Heusler TbAu2In
functional: ML-r2SCAN meta-GGA
bulk modulus: 103 GPa

rubidium telluride Rb2Te2 in Pbam
functional: ML-r2SCAN+rVV10
bulk modulus: 17 GPa